Please note that all values here are machine-learned estimates of the indicated method's results, not actual calculations or measurements. Some random noise has been added.

If surrogate r2SCAN is used for substitutional P where NiGa meets Si(001) (remark: an idealized interface), the resulting segregation energy per dopant atom is -0.8 eV.
Using surrogate r2SCAN, we find that the minimum segregation energy (interface minus semiconductor interior, at the most favourable site) for an interface between Nb3Au and SiGe(001) containing Cu at an interstitial site (remark: an idealized interface) is -1.7 eV.
The surrogate r2SCAN value of the segregation energy for Si at a site normally held by Ge at the interface of ZrGe2 on Ge(111) (remark: an idealized interface) is about 0.0 eV.
If surrogate r2SCAN is used for As occupying one Si site at the plane of contact between TiSi (FeB type) and SiGe(110) (remark: an idealized interface), the resulting segregation energy per atom (most stable interface position minus a position inside the semiconductor) is about -1.13 eV.
In this work, the bulk-to-interface transfer energy (dopant energy at the best interface site minus that in the semiconductor) for one Zn atom in an interstitial position at the interface that SiGe(001) forms with HfMo2 (relaxed from COD 1522747) (remark: an idealized interface) at the surrogate r2SCAN level is -2.5 eV.
With exchange and correlation described by surrogate r2SCAN, the interfacial segregation energy for interstitial vanadium at the interface that SiGe(001) forms with Pd2Ge (remark: an idealized interface) is -1.3 eV.
In this work, the dopant segregation energy (positive if the dopant prefers the semiconductor interior to every interface site) for P at a site normally held by Si at the boundary between Si(001) and a film of V3Ge (remark: an idealized interface) at the surrogate r2SCAN level is -1.1 eV.
When an extra Zn atom between lattice sites at the buried interface of V3Si-covered Ge(110) (remark: an idealized interface) is treated with surrogate r2SCAN, the interfacial segregation energy (energy at the preferred interface site, taking the semiconductor interior as zero) is -2.16 eV.
Next is substitutional Te on the Si site at the junction of Zn and Si(001) (remark: an idealized interface), where surrogate r2SCAN puts the interface segregation energy (lowest-energy interface site minus semiconductor bulk site) at -1.71 eV.
Based on surrogate r2SCAN, the best-site segregation energy (interface minus semiconductor interior) for one Hf atom in an interstitial position at the interface of Si(110) with an overlayer of ScGe (remark: an idealized interface) is estimated at -2.6 eV.
For a system consisting of substitutional As on the Ge site at the interface of NbSi2 on Ge(110) (remark: an idealized interface), the surrogate r2SCAN segregation energy per dopant atom is -1.6 eV.
[surrogate r2SCAN] The segregation energy per dopant atom for O at an interstitial site in the interfacial region of Nb3Ge/Si(111) (remark: an idealized interface) is about -0.7 eV.
In this work, the bulk-to-interface transfer energy (dopant energy at the best interface site minus that in the semiconductor) for TaIr3 (relaxed from COD 1538001) on Si(110) with Ga substituting for Si at the interface (remark: an idealized interface) at the surrogate r2SCAN level is -1.11 eV.
As for the Ni interstitial at the interface of Si(001) with an overlayer of amorphous Ba0.8La0.2O1.1 (remark: an idealized interface; a learned potential made the glass), the best-site segregation energy (interface minus semiconductor interior) with surrogate r2SCAN comes out at -0.6 eV.
The surrogate r2SCAN functional places the bulk-to-interface segregation energy for an interstitial Na atom at the buried interface of NiGa-covered Ge(001) (remark: an idealized interface) at -1.0 eV.
